Predictions of a model fitted to DFT for materials that may not exist:

the IrSi/H-terminated diamond(111) interface was studied in ML-r²SCAN with HSE06 band edges (remark: this method failed a lab check), where its electron barrier height equals 4.82 eV.

SnZr4Ge3Te4 (#111) was studied in ML-DFT-r2SCAN, where its electrical resistivity at 300 K equals 21.1 μΩ·cm.

AuHfN (Pmmn) was studied in ML-DFT-r2SCAN, where its mean linear CTE at room temperature equals 9.0 ppm/K.

A selenium vacancy (V_{Se}) in TiRa2Se4 (#11) was studied in an ML model of the study of a defect (r²SCAN, against HSE06's band edges) (remark: further charges may be stable), where its E_form (mid-gap Fermi level, growth conditions favoring the defect) equals 1.54 eV.